Output of a DFT surrogate (not simulated directly).

With an ML model of a dielectric-dependent hybrid+SOC, we obtain for the BaSnO3–KNbO3 heterointerface on KNbO3(001) (remark: this method failed a lab check) a CBM of KNbO3 relative to BaSnO3 of -0.2 eV.
With an ML model of a dielectric-dependent hybrid+SOC, we obtain for the LaGa0.25Sc0.75O3–CaSnO3 heterointerface on NaSbO3(001) (remark: this method failed a lab check) a CBM of CaSnO3 relative to LaGa0.25Sc0.75O3 of -2.0 eV.
With an ML model of a dielectric-dependent hybrid+SOC, we obtain for the LaAl0.75Y0.25O3–La0.5Y0.5ScO3 heterointerface on LaAl0.75Lu0.25O3(001) (remark: this method failed a lab check) a CBM of La0.5Y0.5ScO3 relative to LaAl0.75Y0.25O3 of 0.2 eV.
Calculations on the AgNbO3–NaTa0.5Nb0.5O3 heterointerface on SrTiO3(001) with an ML model of a dielectric-dependent hybrid+SOC (remark: this method failed a lab check) yield a CBM of NaTa0.5Nb0.5O3 relative to AgNbO3 of 0.6 eV.
Calculations on the β-Al0.75In0.5Ga0.75O3–β-AlIn0.5Ga0.5O3 heterointerface on β-Al1.25Ga0.75O3(001) with an ML model of a dielectric-dependent hybrid+SOC (remark: this method failed a lab check) yield a CBM of β-AlIn0.5Ga0.5O3 relative to β-Al0.75In0.5Ga0.75O3 of 0.1 eV.
Calculations on the La0.5Bi0.5ScO3–Ba0.5Ca0.5Zr0.25Hf0.75O3 heterointerface on Ba0.5Pb0.5Zr0.5Sn0.5O3(001) with an ML model of a dielectric-dependent hybrid+SOC (remark: this method failed a lab check) yield a CBM of Ba0.5Ca0.5Zr0.25Hf0.75O3 relative to La0.5Bi0.5ScO3 of 0.9 eV.
Calculations on K0.5Na0.5Ta0.5Nb0.5O3/KTa0.5Nb0.5O3 on PbSn0.75Ti0.25O3(001) with an ML model of a dielectric-dependent hybrid+SOC (remark: this method failed a lab check) yield a CBM of KTa0.5Nb0.5O3 relative to K0.5Na0.5Ta0.5Nb0.5O3 of -0.1 eV.
Calculations on the LaScO3–LaSc0.75Lu0.25O3 heterointerface on BaHf0.25Ti0.75O3(001) with an ML model of a dielectric-dependent hybrid+SOC (remark: this method failed a lab check) yield a CBM of LaSc0.75Lu0.25O3 relative to LaScO3 of 0.2 eV.
Calculations on the β-In0.25Ga1.75O3–β-Al0.75Ga1.25O3 heterointerface on β-Al1.25In0.5Ga0.25O3(010) with an ML model of a dielectric-dependent hybrid+SOC (remark: this method failed a lab check) yield a CBM of β-Al0.75Ga1.25O3 relative to β-In0.25Ga1.75O3 of 1.0 eV.
With an ML model of a dielectric-dependent hybrid+SOC, we obtain for LaAl0.75In0.25O3/PbTiO3 on BiInO3(001) (remark: this method failed a lab check) a CBM of PbTiO3 relative to LaAl0.75In0.25O3 of -2.6 eV.
With an ML model of a dielectric-dependent hybrid+SOC, we obtain for PbZr0.75Ti0.25O3/SrZrO3 on Sr0.5Pb0.5Hf0.75Ge0.25O3(001) (remark: this method failed a lab check) a CBM of SrZrO3 relative to PbZr0.75Ti0.25O3 of 1.4 eV.
Calculations on the PbHf0.75Sn0.25O3–YAlS3 heterointerface on PbSnO3(001) with an ML model of a dielectric-dependent hybrid+SOC (remark: this method failed a lab check) yield a CBM of YAlS3 relative to PbHf0.75Sn0.25O3 of 0.6 eV.
Calculations on the β-Al0.5In0.25Ga1.25O3–β-Al0.5Ga1.5O3 heterointerface on β-Al0.75Ga1.25O3(001) with an ML model of a dielectric-dependent hybrid+SOC (remark: this method failed a lab check) yield a CBM of β-Al0.5Ga1.5O3 relative to β-Al0.5In0.25Ga1.25O3 of 0.3 eV.
With an ML model of a dielectric-dependent hybrid+SOC, we obtain for the Sr0.5Pb0.5Zr0.75Ti0.25O3–PbHfO3 heterointerface on LaSc0.75In0.25O3(001) (remark: this method failed a lab check) a CBM of PbHfO3 relative to Sr0.5Pb0.5Zr0.75Ti0.25O3 of -0.2 eV.
With an ML model of a dielectric-dependent hybrid+SOC, we obtain for the Ba0.5Pb0.5SnO3–BaZr0.75Ge0.25O3 heterointerface on KTa0.25Nb0.75O3(001) (remark: this method failed a lab check) a CBM of BaZr0.75Ge0.25O3 relative to Ba0.5Pb0.5SnO3 of 2.0 eV.
Calculations on the β-Al0.5Ga1.5O3–β-Al0.75In0.5Ga0.75O3 heterointerface on β-Al1.25Ga0.75O3(001) with an ML model of a dielectric-dependent hybrid+SOC (remark: this method failed a lab check) yield a CBM of β-Al0.75In0.5Ga0.75O3 relative to β-Al0.5Ga1.5O3 of -0.5 eV.
With an ML model of a dielectric-dependent hybrid+SOC, we obtain for the β-Al0.5Ga1.5O3–β-Al1.5In0.5O3 heterointerface on β-In0.5Ga1.5O3(001) (remark: this method failed a lab check) a CBM of β-Al1.5In0.5O3 relative to β-Al0.5Ga1.5O3 of 0.5 eV.
With an ML model of a dielectric-dependent hybrid+SOC, we obtain for the PbHfO3–NaSbO3 heterointerface on SrZr0.75Sn0.25O3(001) (remark: this method failed a lab check) a CBM of NaSbO3 relative to PbHfO3 of -2.1 eV.
With an ML model of a dielectric-dependent hybrid+SOC, we obtain for the La0.5Bi0.5Al0.75Sc0.25O3–NaSbO3 heterointerface on CaZr0.75Ti0.25O3(001) (remark: this method failed a lab check) a CBM of NaSbO3 relative to La0.5Bi0.5Al0.75Sc0.25O3 of -2.0 eV.
With an ML model of a dielectric-dependent hybrid+SOC, we obtain for the Ba0.5Pb0.5TiO3–LaAlO3 heterointerface on LaAlO3(001) (remark: this method failed a lab check) a CBM of LaAlO3 relative to Ba0.5Pb0.5TiO3 of 2.1 eV.
With an ML model of a dielectric-dependent hybrid+SOC, we obtain for LaAl0.5Y0.5O3/BaHf0.75Ti0.25O3 on BaSn0.25Ti0.75O3(001) (remark: this method failed a lab check) a CBM of BaHf0.75Ti0.25O3 relative to LaAl0.5Y0.5O3 of -2.4 eV.
With an ML model of a dielectric-dependent hybrid+SOC, we obtain for KSbO3/Ba0.5Sr0.5Sn0.75Ge0.25O3 on SrTiO3(001) (remark: this method failed a lab check) a CBM of Ba0.5Sr0.5Sn0.75Ge0.25O3 relative to KSbO3 of 2.3 eV.
Calculations on the β-AlIn0.25Ga0.75O3–β-Al0.75In0.5Ga0.75O3 heterointerface on β-Ga2O3(−201) with an ML model of a dielectric-dependent hybrid+SOC (remark: this method failed a lab check) yield a CBM of β-Al0.75In0.5Ga0.75O3 relative to β-AlIn0.25Ga0.75O3 of -0.4 eV.
With an ML model of a dielectric-dependent hybrid+SOC, we obtain for the CaHfO3–SrZr0.5Hf0.5O3 heterointerface on Ba0.5Pb0.5Sn0.5Ti0.5O3(001) (remark: this method failed a lab check) a CBM of SrZr0.5Hf0.5O3 relative to CaHfO3 of -0.6 eV.
Calculations on the PbZrO3–LaScO3 heterointerface on LaScO3(001) with an ML model of a dielectric-dependent hybrid+SOC (remark: this method failed a lab check) yield a CBM of LaScO3 relative to PbZrO3 of 2.0 eV.
Calculations on the BaSnO3–KTa0.25Nb0.75O3 heterointerface on Ba0.5Pb0.5Hf0.25Sn0.75O3(001) with an ML model of a dielectric-dependent hybrid+SOC (remark: this method failed a lab check) yield a CBM of KTa0.25Nb0.75O3 relative to BaSnO3 of 0.2 eV.
Calculations on the BaHf0.25Ti0.75O3–BaSnO3 heterointerface on Ba0.5Pb0.5TiO3(001) with an ML model of a dielectric-dependent hybrid+SOC (remark: this method failed a lab check) yield a CBM of BaSnO3 relative to BaHf0.25Ti0.75O3 of -0.5 eV.
Calculations on the β-In0.25Ga1.75O3–β-In0.5Ga1.5O3 heterointerface on β-Al1.25In0.5Ga0.25O3(−201) with an ML model of a dielectric-dependent hybrid+SOC (remark: this method failed a lab check) yield a CBM of β-In0.5Ga1.5O3 relative to β-In0.25Ga1.75O3 of -0.1 eV.
With an ML model of a dielectric-dependent hybrid+SOC, we obtain for the Sr0.5Pb0.5Zr0.25Hf0.75O3–BiScO3 heterointerface on LSAT(001) (remark: this method failed a lab check) a CBM of BiScO3 relative to Sr0.5Pb0.5Zr0.25Hf0.75O3 of -0.3 eV.
With an ML model of a dielectric-dependent hybrid+SOC, we obtain for the β-Ga2O3–β-Al0.5In0.5GaO3 heterointerface on β-In0.25Ga1.75O3(010) (remark: this method failed a lab check) a CBM of β-Al0.5In0.5GaO3 relative to β-Ga2O3 of 0.0 eV.
With an ML model of a dielectric-dependent hybrid+SOC, we obtain for the Ba0.5Sr0.5Zr0.75Ti0.25O3–LaGa0.5In0.5O3 heterointerface on LaInO3(001) (remark: this method failed a lab check) a CBM of LaGa0.5In0.5O3 relative to Ba0.5Sr0.5Zr0.75Ti0.25O3 of 0.7 eV.
Calculations on the YAl0.25In0.75O3–Ba0.5Pb0.5HfO3 heterointerface on BaSnO3(001) with an ML model of a dielectric-dependent hybrid+SOC (remark: this method failed a lab check) yield a CBM of Ba0.5Pb0.5HfO3 relative to YAl0.25In0.75O3 of -0.2 eV.